Estimates from a network trained on simulations for known or invented materials (not first-principles results):

We ran ML-DFT-r2SCAN on ZnThN2 (Pnma) and found that its polaron-renormalized hole effective mass is 1.01 m_0.
We ran ML-r2SCAN with spin–orbit coupling on Cs<sub>2</sub>K<sub>3</sub>PuO<sub>6</sub> (No. 9) and found that its r2SCAN gap with SOC is 1.82 eV.
When Na4Cd2SiGeTe8 (I-42m) is calculated with ML-r2SCAN+rVV10, the predicted smallest direct gap is 0.77 eV.
When SrMnSi2O6 (C2/c) (at 300 K) is calculated with ML-r2SCAN+U, the isochoric volumetric heat capacity is 2.37 MJ/(m³ K).
We ran ML-r2SCAN shifted to the HSE06 gap on K<sub>3</sub>Cr<sub>2</sub>AgS<sub>4</sub>O<sub>4</sub> (No. 2) and found that its photon energy hν at the 10 per micron onset of direct absorption is 2.42 eV.
We ran ML-r2SCAN+rVV10 on amorphous SnO<sub>2</sub>–MgO (64 mol% SnO<sub>2</sub>, 36 mol% MgO) (remark: a learned potential made the glass) and found that its average bond length d<sub>avg</sub> is 2.057 Å.
When the interface of InP<sub>0.9375</sub>As<sub>0.0625</sub> with GaSb on MgS<sub>0.125</sub>Se<sub>0.875</sub>(001) is calculated with ML-HSE06 with spin–orbit coupling, the predicted band gap of GaSb is 0.69 eV.
We ran ML-DFT-r2SCAN on Ba6Re7Pd16 (I-4m2) and found that its interband contribution to ε<sub>2</sub> at 1.5 eV is 22.9.
We ran ML-DFT-r2SCAN on the (21-31) surface of Ge2SiO4 (R-3) and found that its scalar surface stress ½ Tr f (positive if tensile) is -0.07 N/m.
When Sc5Sn2Si2 (Cmce) is calculated with ML-DFT-r2SCAN, the R(650 nm) is 48.1 %.
When YMgRh<sub>2</sub>Ga<sub>4</sub> (No. 38) is calculated with ML-DFT-r2SCAN, the ρλ along the most favorable axis is 10.8 ×10⁻¹⁶ Ω m².
When CaPtAuLa<sub>2</sub> (No. 44) is calculated with ML-DFT-r2SCAN, the interband contribution to ε<sub>2</sub> at 1 eV is 34.7.
When Ni3Pd13 (Amm2) is calculated with ML-DFT-r2SCAN, the real part ε<sub>1</sub> of the complex permittivity for 633 nm light is -15.0.
We ran ML-r2SCAN+rVV10 shifted to the HSE06 gap on Ge<sub>3</sub>H<sub>6</sub>N<sub>2</sub>O<sub>4</sub> (No. 14) and found that its refractive-index anisotropy at 589 nm is 0.046.
We ran ML-DFT-r2SCAN on La<sub>2</sub>MgTi<sub>12</sub>CdN<sub>4</sub> (No. 63) and found that its C44 is 54.6 GPa.
When amorphous Nb<sub>2</sub>O<sub>5</sub>–TiO<sub>2</sub> (38.9 mol% Nb<sub>2</sub>O<sub>5</sub>, 61.1 mol% TiO<sub>2</sub>) is calculated with ML-r2SCAN with HSE06's shift (remark: a learned potential made the glass; this method failed a lab check), the refractive index at 633 nm is 2.286.
When Ca<sub>8</sub>Cr<sub>3</sub>RhV<sub>4</sub>O<sub>24</sub> (No. 2) is calculated with ML-r2SCAN+U, the lower limit of lattice thermal conductivity is 2.11 W/mK.
When HgBe<sub>2</sub>SeS<sub>2</sub> (No. 36) is calculated with ML-r2SCAN+rVV10 and r2SCAN, the m*<sub>pol</sub> (electron) is 0.300 m_0.
We ran ML-DFT-r2SCAN on K<sub>3</sub>Li<sub>2</sub>HfAgSO<sub>4</sub> (No. 143) and found that its predicted smallest direct gap is 2.71 eV.
We ran ML-DFT-r2SCAN on SrY<sub>2</sub>Zn<sub>2</sub> (No. 127) and found that its net magnetization is 0.014 Bohr magnetons per atom.
We ran ML-r2SCAN shifted to the HSE06 gap on KThAsSe (No. 160) and found that its n(E ⊥ c) at 589 nm is 3.35.
We ran ML-DFT-r2SCAN on Ga3BiO6 (P-1) and found that its C44 is 52.6 GPa.
When ScHf2Zn2 (Cmcm) is calculated with ML-DFT-r2SCAN, the unscreened plasma energy of the conduction electrons is 2.64 eV.
We ran ML-r2SCAN+rVV10 on Ru(SeO<sub>4</sub>)<sub>2</sub> (No. 12) and found that its elastic anisotropy index Aᵁ is 6.7.